Rough figures, taken from calculations and perturbed at random.

Note on cubic SrMg(110)/orthorhombic BaTiO3(100) (remark: this method failed a lab check: a barrier's change between two metals on one substrate): barrier height ΦBp with approximate r²SCAN+rVV10 with HSE06 band edges is 3.57 eV.
For Ge(001) with a Rh2P overlayer (remark: this method failed its lab check), the barrier height ΦBp at the approximate r²SCAN with HSE06 band edges level of theory is about -0.01 eV.
Note on C2/m NbAs2(001) on Pnma Sb2S3(100) (remark: this method failed a lab check: a barrier's change between two metals on one substrate): barrier height ΦBp with approximate r²SCAN+rVV10 with HSE06 band edges is about 1.17 eV.
For reference, the approximate r²SCAN+rVV10 with HSE06 band edges barrier height ΦBp for FeB-type ZrGe(001)/tetragonal BaTe2(101) (remark: this method failed a lab check: a barrier's change between two metals on one substrate) is 0.1 eV.
For orthorhombic Zr3AlN(021)/monoclinic HfS3(001) (remark: this method failed a lab check: a barrier's change between two metals on one substrate), the approximate r²SCAN+rVV10 with HSE06 band edges barrier height ΦBp is 2.19 eV.
Approximate r²SCAN+rVV10 with HSE06 band edges puts the barrier height ΦBp for WC-type MoP(0001)/monoclinic Y2MoO6(110) (remark: this method failed a lab check: a barrier's change between two metals on one substrate) at 3.19 eV.
If approximate r²SCAN with HSE06 band edges is used for diamond(111) with a WB2 overlayer (remark: this method failed its lab check), the resulting barrier height ΦBp is 0.5 eV.
The value we adopt for the approximate r²SCAN with HSE06 band edges barrier height ΦBp of Pd3Hf/amorphous HfO2 (remark: a learned potential made the glass; doubtful) is about 3.39 eV.
The approximate r²SCAN+rVV10 with HSE06 band edges data give the barrier height ΦBp for orthorhombic AuSn4(001)/tetragonal La2Pd2O5(100) (remark: this method failed a lab check: a barrier's change between two metals on one substrate) as 2.73 eV.
For Zr2Rh on Ge(001) (remark: this method failed its lab check), approximate r²SCAN with HSE06 band edges gives the barrier height ΦBp as 0.27 eV.
In this work, the barrier height ΦBp for O-terminated diamond(001) with a Pd3B overlayer (remark: this method failed its lab check) at the approximate r²SCAN with HSE06 band edges level is about 3.41 eV.
Here the barrier height ΦBp for AlGaN2(0001) with a Rh2Ge overlayer (remark: this method failed its lab check) is given by approximate r²SCAN with HSE06 band edges as 2.79 eV.
What does approximate r²SCAN+rVV10 with HSE06 band edges give for the barrier height ΦBp of cubic ScPt3(111)/hexagonal BN(0001) (remark: this method failed a lab check: a barrier's change between two metals on one substrate)? about 2.19 eV.
The approximate r²SCAN with HSE06 band edges data give the barrier height ΦBp for largely disordered NiZr on amorphous Al2O3 with 2 O/nm² between them (remark: a learned potential made the glass; doubtful) as about 5.07 eV.
Property: barrier height ΦBp; system: Sr3W/amorphous ZrO2 (remark: a learned potential made the glass; doubtful); approximate r²SCAN with HSE06 band edges value: about 4.8 eV.
If you need the barrier height ΦBp for cubic LaS(100)/cubic SrZrO3(100) (remark: this method failed a lab check: a barrier's change between two metals on one substrate), approximate r²SCAN+rVV10 with HSE06 band edges gives about 4.4 eV.
In this work, the barrier height ΦBp for VB2 on AlGaN2(10-10) (remark: this method failed its lab check) at the approximate r²SCAN with HSE06 band edges level is 2.52 eV.
